Estimated by a model fitted to DFT

A vacancy–O defect pair (V(Al)–O(i)) in alpha-aluminum(III) oxide in No. 167 was studied in estimated HSE06 (remark: shallow levels aren't counted), where its (+1/+2) thermodynamic transition level above the valence band edge equals 0.71 eV.
An In–Ta defect pair (In(Zr)–Ta(Zr)) in monoclinic zirconium(IV) oxide was studied in ML-estimated HSE06 (remark: shallow levels aren't counted), where its (+1/+2) thermodynamic transition level above the valence band edge equals 0.28 eV.
Al on Si's site next to Mg on C's site in 4H-SiC in P63mc was studied in surrogate HSE06 (remark: shallow levels aren't counted), where its (+2/+3) thermodynamic transition level above the valence band edge equals 0.01 eV.
Within surrogate HSE06, a Fe–H defect pair (Fe(i)–H(i)) in monoclinic hafnium(IV) oxide in No. 14 (remark: shallow levels aren't counted) is found to have a (-3/-2) thermodynamic transition level above the valence band edge of 5.67 eV.